# Values estimated by a neural network for possibly hypothetical materials (not simulated directly)

1. tetragonal Sc4S(112) slab (P-42_1c, No. 114): ML-RPBE surface energy 1.03 J/m²
2. β-Al0.75In0.5Ga0.75O3/β-Al0.25In0.25Ga1.5O3 on a (010) β-Al1.25In0.5Ga0.25O3 substrate: an ML model of a dielectric-dependent hybrid + spin-orbit coupling (remark: this method failed a lab check) hole barrier from the first layer into the second 0.02 eV
3. trigonal Fr3RbMo2O8(01-12) slab (P-3m1, No. 164), from the bulk band edges: ML-HSE06 ionization potential 6.96 eV
4. CuZn(110) on NaTaO3(120) (orthorhombic perovskite structure): ML-r²SCAN+rVV10 (remark: this method failed a lab check) work of separation 0.60 J/m²
5. BeGeN2 (R32): ML-GW (G0W0@r²SCAN) predicted band gap 4.92 eV
6. monoclinic Ta2Mo2O11 (C2/m, No. 12): ML-r²SCAN+U formation energy -2.49 eV per atom
7. SrBiO3 (C2/m), (111) surface, from the bulk band edges: ML-r2SCAN ionization potential 4.86 eV
8. Ga0.6875In0.3125Sb/cadmium selenide on a (110) GaSb substrate: ML-HSE06 + spin-orbit coupling (remark: this method failed a lab check) hole barrier from the first layer into the second 1.60 eV